Estimated by a model fitted to DFT

| Formula | Symmetry | System | Functional | Result |
|---|---|---|---|---|
| bixbyite In₂O₃ | - | Ag_{In}–Te_{O} center | ML-predicted HSE | E_bind (neutral pair from neutral constituents, positive if bound) 2.59 eV |
| beta-Ga2O3 | C2/m | F on O's site next to Mo on Ga's site | ML-HSE | E_bind (n-type limit, E_F = E_c, positive if bound) 0.07 eV |
| GaN | - | Zr_{Ga}–Beᵢ center | ML-predicted HSE | E_bind (p-type limit, E_F = E_v, positive if bound) -0.85 eV |
| GaAs | - | Ca_{Ga}–Ga_{As} center | estimated HSE | E_bind (E_F = E_v + E_g/2, positive if bound) 0.13 eV |
| zinc-blende GaP | F-43m | Nb on Ga's site next to Si on P's site | ML-estimated HSE | E_bind (Nb_{Ga}⁰ + Si_{P}⁻ ⇌ (Nb_{Ga}–Si_{P})⁻, positive if bound) 0.11 eV |
| polar orthorhombic HfO₂ | #29 | Lu_{Hf}–Se_{O} center | estimated HSE | E_bind (Lu_{Hf}⁻ + Se_{O}⁴⁺ ⇌ (Lu_{Hf}–Se_{O})³⁺, positive if bound) 1.02 eV |
| Ge | - | In_{Ge}–Te_{Ge} center | ML-estimated HSE | E_bind (neutral pair from neutral constituents, positive if bound) 1.63 eV |
| diamond cubic Si | Fd-3m | Sn on Si's site next to interstitial Be | ML-estimated HSE | E_bind (Sn_{Si}⁰ + Beᵢ²⁺ ⇌ (Sn_{Si}–Beᵢ)²⁺, positive if bound) 0.1 eV |
| GaSb | - | C_{Ga}–Cd_{Ga} center | ML-estimated HSE | E_bind (C_{Ga}⁺ + Cd_{Ga}⁻ ⇌ (C_{Ga}–Cd_{Ga})⁰, positive if bound) 0.45 eV |
| C | Fd-3m | Si on C's site next to interstitial F | estimated HSE | E_bind (p-type limit, E_F = E_v, positive if bound) 0.55 eV |
| monoclinic ZrO₂ | - | B_{Zr}–La_{Zr} center | ML-predicted HSE | E_bind (B_{Zr}²⁺ + La_{Zr}⁰ ⇌ (B_{Zr}–La_{Zr})²⁺, positive if bound) 1.54 eV |
| α-BeO | - | Si_{Be}–Zr_{Be} center | estimated HSE | E_bind (n-type limit, E_F = E_c, positive if bound) 0.87 eV |